Calculated results with some random noise added

Compound, Space group, System, Theory, Remark, Result
monoclinic HfO2, P21/c, complex formed by silicon substituting for hafnium and calcium substituting for hafnium, approximate HSE06, some electrons of Ca_Hf–Si_Hf(-4) may be the host's own; Ca_Hf–Si_Hf(-4) may not be converged; some electrons of Si_Hf(-2) may be the host's own, Eb for Ca_Hf^2- + Si_Hf^2- → (Ca_Hf-Si_Hf)^4- (positive if bound) -0.85 eV
alpha-Al2O3, R-3c, complex formed by zirconium substituting for aluminum and yttrium substituting for aluminum, approximate HSE06, some electrons of Y_Al–Zr_Al(-2) may be the host's own; some electrons of Y_Al–Zr_Al(-3) may be the host's own, E(3-/2-) - E_VBM 8.01 eV